# Predictions of a model fitted to DFT for real and hypothetical materials

[ML-r2SCAN+rVV10] monolayer bismuth selenide supported on Td-WTe2: work of adhesion W_adh for rigid separation = 0.25 J m⁻²
[ML-r2SCAN] amorphous Ba43Ta29Zr28 oxide (remark: a learned potential made the glass): ε(0) = 15.9
[ML-r2SCAN] Mg6AgIn2 (0001) [P-62m]: surface energy per unit area = 0.69 J m⁻²
[ML-r2SCAN] bcc Mo, dilute limit of Ru doping: heat of solution with respect to the pure elemental solute = 0.60 eV